Approximate values from a learned model for known or invented materials (not simulated directly):

orthorhombic Np3Se5 (space group Pnma) was studied in ML-r2SCAN+rVV10, where its orientation-averaged linear expansion coefficient α(300 K) equals 12.1 ppm/K.

hexagonal WRu3 (space group P-6m2) was studied in ML-DFT (r2SCAN), where its orientation-averaged linear expansion coefficient α(300 K) equals 6.8 ppm/K.

Within ML-r2SCAN+U+rVV10, Ga2MoWO4 (space group P-42m) is found to have an orientation-averaged linear expansion coefficient α(300 K) of 5.2 ppm/K.

orthorhombic ZrTi2O6 (space group Cmmm) was studied in ML-r2SCAN, quasi-harmonic to first order, where its mean linear thermal expansion coefficient at 300 K from r2SCAN equals 7.3 ppm/K.

Within ML-r2SCAN, quasi-harmonic to first order, cubic Fe2Ag6Zn3Si2 (space group I-43m) is found to have a mean linear thermal expansion coefficient at 300 K from r2SCAN of 19.3 ppm/K.

Within ML-r2SCAN, quasi-harmonic to first order, cubic CdSe (space group F-43m) is found to have a mean linear thermal expansion coefficient at 300 K from r2SCAN of 4.0 ppm/K.

Within ML-r2SCAN+U, SrGe4O8 (space group P1) is found to have an orientation-averaged linear expansion coefficient α(300 K) of 7.0 ppm/K.

monoclinic Mg3Mn4V4O17 (space group C2) was studied in ML-r2SCAN+U, where its orientation-averaged linear expansion coefficient α(300 K) equals 7.8 ppm/K.